Surrogate-model predictions

tetragonal TiGa3 (112) on monoclinic tantalum triselenide (001) by estimated r2SCAN+rVV10 => interface separation energy 1.02 J/m²
Pbcn FeAl3Si2(110) on P42/m La2Pd2O5(110) by estimated r2SCAN+rVV10 (remark: this method failed a lab check: work of separation) => interface separation energy 1.9 J/m²